# Learned estimates of DFT results for real and hypothetical materials (not simulated directly)

Zn-site Al (AlZn) in Be1 Se3 Zn2 (No. 36) was studied in ML-HSE06 hybrid DFT (remark: further charges may be stable), where its transition level ε(+/0) measured down from the CBM equals 0.1 eV.
Interstitial H (H(i)) in Li2 O2 Pd1 (No. 71) was studied in ML-HSE06 hybrid DFT (remark: further charges may be stable), where its transition level ε(+/0) measured down from the CBM equals 1.3 eV.
Within ML-DD-RSH-CAM, an O vacancy defect (VO) in Cu1 O14 Te1 W3 Y1 (No. 5) (remark: further charges may be stable) is found to have a transition level ε(+/0) measured down from the CBM of 1.8 eV.
Zn-site Al (AlZn) in Ag2 In2 S5 Zn1 (No. 8) was studied in ML-HSE06 hybrid DFT (remark: further charges may be stable), where its transition level ε(+/0) measured down from the CBM equals 0.0 eV.
Te-site I (ITe) in Mo1 Te2 (No. 187) was studied in ML-r2SCAN+rVV10 with HSE06 band edges (remark: further charges may be stable), where its transition level ε(+/0) measured down from the CBM equals 0.3 eV.
Within ML-HSE06 hybrid DFT, Al-site Ti (TiAl) in Ag1 Al1 Cd2 O4 (No. 121) (remark: further charges may be stable) is found to have a transition level ε(+/0) measured down from the CBM of 0.0 eV.
Within ML-HSE06 hybrid DFT, an O self-interstitial (O(i)) in Hg2 Na14 O9 (No. 147) (remark: further charges may be stable) is found to have a transition level ε(+/0) measured down from the CBM of 2.0 eV.
Within ML-HSE06 hybrid DFT, interstitial H in Mg3Mo2O9 (P21/m) (remark: further charges may be stable) is found to have a transition level ε(+/0) measured down from the CBM of 1.6 eV.